A machine-learned model estimated all of the following values to approximate the stated functional; they are not calculations or measurements. Some random noise has been added.

In this work, the segregation energy (dopant energy at the best interface site minus that inside the semiconductor) for an interface between TaB and Si(110) containing S at an interstitial site (remark: an idealized interface) at the surrogate r2SCAN level is -1.9 eV.
Checked the surrogate r2SCAN relaxed work of separation (impurity left on the energetically preferred surface) for In(101) on Mo-ended CuAl2-type Mo2B(001) with 5.4 Cl atoms per square nanometre where the two meet (remark: not checked against measurements) and got 0.62 J/m2.
If you need the work of separation (relaxed separated slabs minus the joined interface, per unit area, with the impurity on its preferred side) for a layer of Ni(001) on a substrate of SrO(001) (rock salt structure) with Cl at 1/4 monolayer coverage sandwiched between them (remark: not checked against measurements), surrogate r2SCAN gives about 0.2 J/m².
The predicted work of separation (relaxed separated slabs minus the joined interface, per unit area, with the impurity on its preferred side) for a layer of Zr(0001) on a substrate of Hf-ended HfB2(0001) (aluminium diboride structure) with a sheet density of 8.4e14 P atoms per cm² sandwiched between them (remark: not checked against measurements), using surrogate r2SCAN, is 3.2 J/m2.
Result for an interface between TiPt3 (relaxed from COD 1539263) and Si(001) containing Ge on the Si sublattice (remark: an idealized interface), surrogate r2SCAN level, segregation energy (energy change on moving the dopant from inside the semiconductor to its most stable interface site): -0.2 eV.
Within surrogate r2SCAN, the solute segregation energy (energy with the dopant at its preferred interface site less that with it in the semiconductor) for a single Ti interstitial at the plane of contact between Er3Si5 and Ge(001) (remark: an idealized interface) comes to about -1.9 eV.
For a system consisting of a vacancy on the Si sublattice and an extra Cr atom between lattice sites in adjacent positions in the SiGe (F-43m) lattice, the surrogate HSE06 defect binding energy (pair and separate parts all uncharged, positive means bound) is 2.6 eV.
The table lists the surrogate r2SCAN+rVV10 interfacial work of separation for an interface holding 4.6e14 S atoms per square centimetre between Ca(001) and β-gallia-type Ga2O3(100) (remark: this method failed a lab check: a work of adhesion's change between two substrates) as 1.4 J/m2.
The surrogate HSE06 result for the attachment energy (one extra neutral interstitial joining a neutral cluster, positive if bound) of the defect in germanium made by adding an extra Co atom between lattice sites to a vacancy with one C on neighbouring lattice sites is 3.8 eV.
As for a dopant-vacancy complex of composition Si3V in Ge (Fd-3m) with one Cl atom in an interstitial position attached, the incremental binding energy (separate cluster and interstitial minus the combined complex, all neutral) with surrogate HSE06 comes out at 2.6 eV.
When a substitutional Ta atom as a nearest neighbour of one F atom in place of a host Ge atom in germanium is treated with surrogate HSE06, the binding energy (cost of moving the two defects far apart, all species neutral) is about 2.27 eV.
Surrogate HSE06 predicts the neutral-pair binding energy (positive when the pair is more stable than its separate neutral parts) for the N-on-Si substitution and interstitial W in adjacent positions in the silicon lattice to be 2.0 eV.
